monoclinic ZrTe2O8 (space group C2/m, monoclinic) | ML-r²SCAN+rVV10 | vibrational zero-point energy 72.9 meV per atom
Li2MgAs2 (space group P4/mbm) | ML-r²SCAN+rVV10 | TD 368 K
monoclinic Ti4VWN6 (space group Cm, monoclinic) | ML-DFT (r2SCAN) | lowest of the three principal unscreened plasma energies 3.38 eV
La2RuGe (space group P21/m) | ML-DFT (r2SCAN) | binding energy per atom relative to free atoms (SOC included) 4.99 eV/atom